Q: What does ML-DFT-HSE06 give for CdSiF6(01-12) (space group R-3, rhombohedral) (from the bulk band edges)?
A: The ionization potential is 11.68 eV.

Task: estimate the ML-DFT-r2SCAN result for the a-HfO2/La3Ir interface (remark: a learned potential made the glass).
Answer: unrelaxed work of separation 2.89 J/m²

Task: estimate the ML model of a learned potential result for amorphous Al56As44 oxynitride with 20% N.
Answer: density 3.56 g/cm³

Task: estimate the ML-r2SCAN+rVV10 with HSE06 band edges result for a TiN(001) coating on Mg-ended cubic perovskite-structured KMgF3(001).
Answer: electron barrier 2.86 eV